Estimates for ideal, clean interfaces

Formula, Theory, Remark, Result
Pb (100) (Fm-3m)/TiO2 (101) (P4_2/mnm) stack, ML-r²SCAN+rVV10, this method failed a lab check: work of separation, separation work 0.5 J/m²
Cd (0001) (P6_3/mmc)/SnF3 (111) (Fm-3m) stack, ML-r²SCAN+rVV10, this method failed a lab check: work of separation, separation work 0.4 J/m²
Fm-3m Cs2PbCl6(100) on Pm-3m RbCaF3(100), ML-r²SCAN+rVV10, -, separation work 0.2 J/m²
V3B2 (100) (P4/mbm)/Cr (100) (Im-3m) stack, ML-r²SCAN+rVV10, -, separation work 4.9 J/m²
NbRu (101) (P4/mmm)/AlTaO4 (010) (Pbcn) stack, ML-r²SCAN+rVV10, this method failed a lab check: work of separation, separation work 2.4 J/m²
Ce (001) on a CoSi2 (111) substrate, ML-r²SCAN+rVV10, "this method has passed no lab check, and failed one on pairs that react", ideal work of separation (W_sep) 3.7 J/m²
Si (111) (Fd-3m)/Cu2SiSe3 (010) (Cc) stack, ML-r²SCAN+rVV10, -, separation work 1.6 J/m²
SrTl (110) (Pm-3m)/SrMg2Sb2 (0001) (P-3m1) stack, ML-r²SCAN+rVV10, this method failed a lab check: work of separation, separation work 0.9 J/m²
Pm-3m MgPd(111) on Pm-3m TiIr3(100), ML-r²SCAN+rVV10, -, separation work 3.8 J/m²
Pd2Ge (10-10) (P-62m)/ZnS (110) (F-43m) stack, ML-r²SCAN+rVV10, this method failed a lab check: work of separation, separation work 1.1 J/m²
RhTe (10-10) (P6_3/mmc)/Nb3Si2 (110) (P4/mbm) stack, ML-r²SCAN+rVV10, -, separation work 2.9 J/m²
Ta5B6 (010) (Cmmm)/Mg (0001) (P6_3/mmc) stack, ML-r²SCAN+rVV10, -, separation work 2.8 J/m²
Bi2Ru2O7 (111) (Fd-3m)/CdSe (10-10) (P6_3mc) stack, ML-r²SCAN+rVV10, this method failed a lab check: work of separation, separation work 0.7 J/m²
Ni (111) (Fm-3m)/Cr3C2 (001) (Pnma) stack, ML-r²SCAN+rVV10, -, separation work 4.6 J/m²
CaWO4 (101) (I4_1/a)/ZnSiN2 (100) (Pna2_1) stack, ML-r²SCAN+rVV10, -, separation work 1.4 J/m²
Im-3m Fe(100) on Fm-3m Co2MnSi(211), ML-r²SCAN+rVV10, -, separation work 4.3 J/m²
HfH2 (101) (I4/mmm)/ZnGa2Te4 (001) (I-4) stack, ML-r²SCAN+rVV10, this method failed a lab check: work of separation, separation work 1.2 J/m²
R-3c LaAlO3(0001) on R-3m MgB9N(0001), ML-r²SCAN+rVV10, -, separation work 1.8 J/m²
Tm (0001) (P6_3/mmc)/TiTc (100) (Pm-3m) stack, ML-r²SCAN+rVV10, -, separation work 4 J/m²
Sr(111) on HfSi2(101) (C49 structure), ML-r²SCAN+rVV10, "this method has passed no lab check, and failed one on pairs that react", ideal work of separation (W_sep) 1.8 J/m²
I-42d AgInS2(101) on P42/mnm MgH2(110), ML-r²SCAN+rVV10, -, separation work 0.8 J/m²
Cmmm BiTi8O7(010) on Fm-3m LaSe(100), ML-r²SCAN+rVV10, -, separation work 1.5 J/m²
PdCoO2 (01-15) (R-3m)/LiNbO2 (0001) (P6_3/mmc) stack, ML-r²SCAN+rVV10, this method failed a lab check: work of separation, separation work 2 J/m²
MoSi2 (001) (I4/mmm)/Cr3Si (100) (Pm-3n) stack, ML-r²SCAN+rVV10, -, separation work 4.3 J/m²
Cmmm Ta5B6(010) on I4/mcm W2B(101), ML-r²SCAN+rVV10, -, separation work 5.9 J/m²
TaB (010) (Cmcm)/BAsO4 (100) (I-4) stack, ML-r²SCAN+rVV10, this method failed a lab check: work of separation, separation work 3.6 J/m²
TaN (100) (Fm-3m)/ScGe2 (010) (Cmcm) stack, ML-r²SCAN+rVV10, -, separation work 2.7 J/m²
HoHg (111) (Pm-3m)/Ir (111) (Fm-3m) stack, ML-r²SCAN+rVV10, -, separation work 3.9 J/m²
Na(110) on Sr-ended SrVO3(001) (cubic perovskite structure), ML-r²SCAN+rVV10, "this method has passed no lab check, and failed one on pairs that react", ideal work of separation (W_sep) 0.5 J/m²
LaMg3 (110) (Fm-3m)/WC (11-20) (P-6m2) stack, ML-r²SCAN+rVV10, -, separation work 3.2 J/m²
Be (10-10) (P6_3/mmc)/Pt (111) (Fm-3m) stack, ML-r²SCAN+rVV10, -, separation work 4.8 J/m²
TaIr3 (100) (Pm-3m)/FeAs2 (010) (Pnnm) stack, ML-r²SCAN+rVV10, this method failed a lab check: work of separation, separation work 3.4 J/m²